# Learned estimates of DFT results for materials that may not exist (not simulated directly)

manganese titanium oxide MnTiO$_4$ (No. 13), (11$\bar{1}$) surface plane, from the bulk band edges; ML-r2SCAN+U; IP 7.59 eV